Q: What does ML-r2SCAN give for Al4CuB3 in Pca2_1?
A: The compression modulus is 141 GPa.

Task: estimate the ML-r2SCAN result for BiSbTe3 in P4_2nm.
Answer: compression modulus 21.5 GPa

Q: What does ML-r2SCAN give for Fe5As2P in I4/mcm?
A: The compression modulus is 105 GPa.

Q: What does ML-r2SCAN+rVV10 give for Li2AgAs in Pnma?
A: The compression modulus is 49.6 GPa.